Rough figures, taken from calculations and perturbed at random.

Approximate r²SCAN+rVV10 with HSE06 band edges predicts the conduction offset (film less substrate) for cubic GeTe(100) with a SiC(110) (F-43m) overlayer to be 0.62 eV.
With the approximate r2SCAN functional, the lowest energy found relative to the nearest pair (charge 0, 3.23 Å apart) for a complex of Cl on the O site and Na on the Zn site in wurtzite ZnO (#186) works out to about -0.10 eV.
The binding energy (positive if they attract) (Al_Si(-1) + C_N(0) → Al_Si–C_N(-1)) that approximate PBE0 assigns to a complex of Al on the Si site and C on the N site in sinoite (Si2N2O) is -0.27 eV.
Within approximate HSE06, the binding energy (positive if they attract) (between neutral defects) for Cl on Se's site next to N on Se's site in zinc-blende ZnSe (F-43m) comes to about 2.76 eV.
The predicted binding energy (positive if they attract) (between neutral defects) for a complex of a C-site vacancy and a Si-site vacancy in 4H-SiC (#186) (remark: v_Si can rearrange into a lower defect), using approximate HSE06, is about 4.0 eV.
Within approximate HSE06, the binding energy (positive if they attract) (between neutral defects) for Ga on As's site next to Mg on Ga's site in zinc-blende GaAs (F-43m) comes to 1.15 eV.
Density functional theory with approximate r²SCAN+rVV10 with HSE06 band edges puts the hole barrier from the lower sheet into the upper for a ZrSSe/WSe2 heterobilayer (remark: this method failed a lab check: barrier for holes) at about 0.99 eV.
For N on O's site next to N on O's site in alpha-Al2O3 (R-3c), approximate HSE06 gives the transition level above valence band (+1/0) as 1.75 eV.
Modelling Ga migration by the vacancy mechanism in Al2O3 (C2/m, θ-phase, on Al's site, paired with a vacancy of Al, charge -3) with approximate HSE06, one finds that the migration barrier (along [0 1 0]) is 2.6 eV.
